Estimated by a model fitted to DFT

| compound | theory | remark | work of separation per unit area [J m⁻²] |
|---|---|---|---|
| CrB-type nickel monoboride (110) on body-centered cubic lithium(110) | surrogate r2SCAN+rVV10 | - | 2.8 |
| hexagonal Pt2B(0001) on cubic cadmium sulfide (110) | surrogate r2SCAN+rVV10 | this method failed a lab check: work of separation | 1.6 |
| silica(001) [P41212] on cubic potassium chloride (100) | surrogate r2SCAN+rVV10 | - | 0.8 |
| face-centered cubic platinum(100) on monoclinic alumina(100) | surrogate r2SCAN+rVV10 | this method failed a lab check: work of separation | 0.8 |
| tetragonal dimolybdenum boride (001) on L12 PaIr3(100) | surrogate r2SCAN+rVV10 | - | 6.3 |
| P42/mnm MoO2(100) on P212121 BaGeO3(001) | surrogate r2SCAN+rVV10 | this method failed a lab check: work of separation | 0.5 |
| orthorhombic barium zinc oxysulfide (110) on cubic hafnium oxide (110) | surrogate r2SCAN+rVV10 | - | 1.6 |
| Im-3m W(111) on P6322 BaAl2O4(0001) | surrogate r2SCAN+rVV10 | this method failed a lab check: work of separation | 1.9 |